Machine-learning estimates, not calculations

compound	theory	remark	work of separation [J m-2]
Fm-3m Au(110) on I4/mmm Sm2O2Te(102)	estimated r²SCAN+rVV10	this method failed a lab check: work of separation	1.23
monoclinic Co2Al9(101)/orthorhombic CoGe2(110) interface	estimated r²SCAN+rVV10	-	3.49
rhombohedral Ti5Al2C3(0001)/hexagonal Re(0001) interface	estimated r²SCAN+rVV10	-	5.16
orthorhombic ZrPtGe(100)/hcp Os(10-10) interface	estimated r²SCAN+rVV10	-	4.76
Fm-3m Ag(100) on Pn-3m SiC2N4(110)	estimated r²SCAN+rVV10	this method failed a lab check: work of separation	0.44
P-3m1 PdTe2(0001) on P4/mcc NbTe4(100)	estimated r²SCAN+rVV10	-	0.39
tetragonal Hf3Ge2(110)/hexagonal NbSe2(0001) interface	estimated r²SCAN+rVV10	-	1.78
Pnma LaYO3(110) on Pn-3m Cu2O(111)	estimated r²SCAN+rVV10	-	1.83
tetragonal TiAlN2(001) [rock salt (100)]/fluorite-type HgF2(110) interface	estimated r²SCAN+rVV10	this method failed a lab check: work of separation	4.13
CsCl-type LiTl(110)/tetragonal GeO2(110) interface	estimated r²SCAN+rVV10	this method failed a lab check: work of separation	1.59
hexagonal Zr(0001)/monoclinic Pd5B2(100) interface	estimated r²SCAN+rVV10	-	4.12
tetragonal CrO2(100)/fcc Pt(100) interface	estimated r²SCAN+rVV10	-	1.76